crystal, symmetry, method, result
calcium tin carbide (Ca2Sn2C), #11, ML-HSE06 hybrid DFT, predicted bandgap energy 0.00 eV
Na2MgGeS4, #15, ML-r2SCAN+rVV10, enthalpy of formation -1.15 eV atom⁻¹
Tl2Sb3HS6, P63/mcm, ML-r2SCAN+rVV10, predicted bandgap energy 1.12 eV
Ta5Si, R32, ML-r2SCAN meta-GGA, shear modulus 69 GPa